Estimates from a network trained on simulations for real and hypothetical materials (not first-principles results).

With ML-hybrid DFT (HSE06), we obtain for a (010)-oriented BaSb2O6 surface (No. 20) (from the bulk band edges) an ionisation energy of 7.4 eV. Calculations on the (101) surface of BaZnPF (P4/nmm) (from the bulk band edges) with ML-DFT (r2SCAN) yield an ionisation energy of 3.6 eV. With ML-r²SCAN+rVV10, we obtain for a (20-23)-oriented ThO4C surface (No. 190) (from the bulk band edges) an ionisation energy of 6.7 eV. Calculations on the (01-1) surface of Sc2Ti2Cu12Se3O10 (P-1) (from the bulk band edges) with ML-hybrid DFT (HSE06) yield an ionisation energy of 5.4 eV. With ML-hybrid DFT (HSE06), we obtain for a (110)-oriented AgSiNbO5 surface (No. 15) (from the bulk band edges) an ionisation energy of 7.5 eV. With ML-hybrid DFT (HSE06), we obtain for a (111)-oriented fluorite CaF2 surface (from the bulk band edges) an ionisation energy of 9.6 eV. With ML-hybrid DFT (HSE06), we obtain for a (10-1)-oriented RbPdCl4·2H2O surface (No. 15) (from the bulk band edges) an ionisation energy of 7.3 eV. With ML-r²SCAN+rVV10, we obtain for a (211)-oriented Au3Sn2TlSc2S8 surface (No. 46) (from the bulk band edges) an ionisation energy of 5.6 eV. With ML-hybrid DFT (HSE06), we obtain for a (31-2)-oriented Sn2Co2BaO7 surface (No. 12) (from the bulk band edges) an ionisation energy of 5.7 eV. Calculations on the (101) surface of Nd3GdCr6O24 (P-421m) (from the bulk band edges) with ML-DFT (r2SCAN) (remark: 4f levels left out) yield an ionisation energy of 7.8 eV. With ML-r²SCAN+U, we obtain for a (110)-oriented CuBiGdO4 surface (No. 107) (from the bulk band edges) an ionisation energy of 5.3 eV. Calculations on a (0001)-oriented GaInMg4O7 surface (No. 194) (from the bulk band edges) with ML-hybrid DFT (HSE06) yield an ionisation energy of 6.8 eV. Calculations on the (20-1) surface of FrY5S8 (C2/m) (from the bulk band edges) with ML-r²SCAN+rVV10 yield an ionisation energy of 5.1 eV. Calculations on a (010)-oriented VBiSr2O6 surface (No. 36) (from the bulk band edges) with ML-hybrid DFT (HSE06) yield an ionisation energy of 7.1 eV. Calculations on a (010)-oriented Be3Li7Ge3O11 surface (No. 56) (from the bulk band edges) with ML-hybrid DFT (HSE06) yield an ionisation energy of 5.6 eV. Calculations on the (01-2) surface of SrMoO3(SeO3) (P-1) (from the bulk band edges) with ML-hybrid DFT (HSE06) yield an ionisation energy of 7.9 eV. With ML-hybrid DFT (HSE06), we obtain for a (010)-oriented Zr2Gd2O7 surface (No. 12) (from the bulk band edges) an ionisation energy of 6.3 eV. Calculations on the (10-11) surface of AgSrP (P63/mmc) (from the bulk band edges) with ML-hybrid DFT (HSE06) yield an ionisation energy of 2.3 eV. Calculations on a (20-1)-oriented MoCu2O5 surface (No. 12) (from the bulk band edges) with ML-hybrid DFT (HSE06) yield an ionisation energy of 7.9 eV. Calculations on a (001)-oriented ZrNI surface (No. 59) (from the bulk band edges) with ML-hybrid DFT (HSE06) yield an ionisation energy of 6.1 eV. With ML-hybrid DFT (HSE06), we obtain for a (110)-oriented Mg2BiAsO6 surface (No. 63) (from the bulk band edges) an ionisation energy of 7.2 eV. With ML-hybrid DFT (HSE06), we obtain for a (310)-oriented Zn3TeS2 surface (No. 36) (from the bulk band edges) an ionisation energy of 6.3 eV. Calculations on a (111)-oriented ScMnLa2S6 surface (No. 14) (from the bulk band edges) with ML-hybrid DFT (HSE06) yield an ionisation energy of 6.1 eV. Calculations on a (100)-oriented LuAgGeS4 surface (No. 82) (from the bulk band edges) with ML-r²SCAN+rVV10 yield an ionisation energy of 6.7 eV.